Machine-learned estimates follow: all values approximate what the named method would give, and none is a calculation or measurement. Some random noise has been added.

Estimated dopant segregation energy for interstitial tungsten at the interface between Yb and SiGe(001) (remark: an idealized interface) (ML-predicted r2SCAN): -2.2 eV.
The ML-predicted r2SCAN data give the segregation energy per dopant atom for the amorphous Al0.6Nd0.4O1.5/Si(001) interface with an extra oxygen atom between lattice sites (remark: an idealized interface; a learned potential made the glass) as -1.3 eV.
Estimated segregation energy (final minus initial energy as the dopant leaves the semiconductor interior for the best interface site) for silver at an interstitial site at the OsB2 (relaxed from COD 1510804)/Ge(001) interface (remark: an idealized interface) (ML-predicted r2SCAN): about -1.49 eV.
If ML-predicted r2SCAN is used for substitutional nitrogen on the Si site at the boundary between Si(110) and a film of Mo (remark: an idealized interface), the resulting segregation energy (energy change on moving the dopant from inside the semiconductor to its most stable interface site) is about -2.3 eV.
Within the ML-predicted r2SCAN approximation, the segregation energy for gallium occupying one Si site at the Si(001) face beneath a layer of amorphous La0.8Si0.2O1.6 (remark: an idealized interface; a learned potential made the glass) takes the value about -0.3 eV.
